amorphous Ti55Al35Pb10 oxide
functional: ML-r2SCAN
remark: a learned potential made the glass
total dielectric constant (electronic + ionic): 20.6

face-centered cubic Pt, isolated In solute atom
functional: ML-r2SCAN
ΔH_sol (elemental solute reference): -1.69 eV

SrIr4Sn6 in I-42m, neutral V_Sn center, Sn-rich growth conditions
functional: ML-r2SCAN
ΔE_f: 2.00 eV

Sr2BeSi2O7 in C2/c
functional: ML-r2SCAN
shear modulus: 57 GPa

ZnV2O6 in C2/m, Ge on V's site
functional: ML-r2SCAN with HSE06 band edges
remark: further charges may be stable
E(0/-1) - E_VBM: 1.31 eV

TlGdSe2 in R-3m
functional: ML-HSE06
estimated band gap E_g: 1.79 eV

CeY3S6 in P21/m
functional: ML-HSE06
estimated band gap E_g: 1.78 eV

Zr3Nb2Os3 in P63/mcm
functional: ML-r2SCAN
E_form: -0.44 eV/atom